Surrogate-model predictions

{"formula": "Na(110) on PtCoO2(11−20) (delafossite structure)", "xc": "ML-predicted r2SCAN+rVV10", "remark": "this method has passed no lab check, and failed one on pairs that react", "work of separation (WoS) [J/m^2]": 1.6}
{"formula": "Co2Al9(001) deposited on K2S(111)", "xc": "ML-predicted r2SCAN+rVV10", "remark": "this method failed a lab check: work of separation", "work of interfacial separation [J/m^2]": 0.47}
{"formula": "Pb(001) on LaOBr(001) (matlockite structure)", "xc": "ML-predicted r2SCAN+rVV10", "remark": "this method failed a lab check: a work of adhesion's change between two substrates", "work of separation (WoS) [J/m^2]": 0.28}
{"formula": "Th(100) deposited on CuTe(001)", "xc": "ML-predicted r2SCAN+rVV10", "work of interfacial separation [J/m^2]": 1.86}
{"formula": "Hf(0001)/M′-fergusonite-structured YTaO4(−111) interface", "xc": "ML-predicted r2SCAN+rVV10", "remark": "this method failed a lab check: a work of adhesion's change between two substrates", "work of separation (WoS) [J/m^2]": 2.07}
{"formula": "P42/mnm RuO2(101) on P-3m1 Ag2F(10-10)", "xc": "ML-predicted r2SCAN+rVV10", "work of interfacial separation [J/m^2]": 1.32}
{"formula": "CoGa(110) deposited on LaPt2(111)", "xc": "ML-predicted r2SCAN+rVV10", "work of interfacial separation [J/m^2]": 2.74}
{"formula": "Fe(110) deposited on HfSi(110)", "xc": "ML-predicted r2SCAN+rVV10", "work of interfacial separation [J/m^2]": 3.46}
{"formula": "Fm-3m Th(110) on P4/mmm MnIr(110)", "xc": "ML-predicted r2SCAN+rVV10", "work of interfacial separation [J/m^2]": 3.6}
{"formula": "Ni2B(110) deposited on WC(10-10)", "xc": "ML-predicted r2SCAN+rVV10", "work of interfacial separation [J/m^2]": 4.95}
{"formula": "Si2N2O(110) deposited on CaNb2O6(010)", "xc": "ML-predicted r2SCAN+rVV10", "work of interfacial separation [J/m^2]": 2.2}
{"formula": "Fm-3m Li3Sb(110) on Pnma Ca3AsN(100)", "xc": "ML-predicted r2SCAN+rVV10", "work of interfacial separation [J/m^2]": 1}
{"formula": "MoC(11-20) deposited on Nb3Pt(110)", "xc": "ML-predicted r2SCAN+rVV10", "work of interfacial separation [J/m^2]": 4.74}
{"formula": "CaZn2P2(0001) deposited on Ag3PSe4(010)", "xc": "ML-predicted r2SCAN+rVV10", "work of interfacial separation [J/m^2]": 0.77}
{"formula": "Cu2SiSe3(010) deposited on CuGaS2(101)", "xc": "ML-predicted r2SCAN+rVV10", "work of interfacial separation [J/m^2]": 0.39}
{"formula": "Cu3Al(001) deposited on La2O2S(01-11)", "xc": "ML-predicted r2SCAN+rVV10", "remark": "this method failed a lab check: work of separation", "work of interfacial separation [J/m^2]": 0.92}